Surrogate-model predictions

Calculations on Ni substituting for Ga paired with a V_Ga vacancy in beta-Ga2O3 (space group C2/m) with ML-predicted HSE06 yield an association energy for Ni_Ga(0) + v_Ga(-1) → Ni_Ga–v_Ga(-1) of 0.51 eV.

With ML-predicted HSE06, we obtain for substitutional arsenic on the gallium sublattice next to scandium replacing a gallium atom in zinc-blende GaAs (remark: shallow levels aren't counted) a ε(+2/+1) − E_V of 0.47 eV.

With ML-predicted HSE06, we obtain for substitutional Sb on the In site next to Al at a site normally held by In in zinc-blende InP a binding energy with pair and constituents neutral of 0.02 eV.

Calculations on Cd on Ge's site next to interstitial Li in germanium with estimated HSE06 yield a binding energy associated with Cd_Ge(-2) + Li_i(+1) → Cd_Ge–Li_i(-1) of 0.72 eV.